{"formula": "amorphous Hf0.8Al0.2O1.16N0.5 on Si", "xc": "ML-r2SCAN with hybrid band edges", "remark": "a learned potential made the glass; this method failed a lab check", "electron injection barrier [eV]": 1.04}
{"formula": "HfTiNb3", "sg": "Cmcm, orthorhombic", "xc": "ML-GGA-PBEsol", "shear modulus [GPa]": 31.6}
{"formula": "KSnAs (10-10)/AgInTe2 (001) heterostructure", "xc": "ML-r2SCAN+rVV10 with HSE06 band edges", "valence band offset (film relative to the substrate) [eV]": 0.64}
{"formula": "Ge8H12CoN2O4S", "sg": "Pmc21, orthorhombic", "xc": "ML-r2SCAN+rVV10", "effective mass of a hole (m*h) [m_e]": 2.77}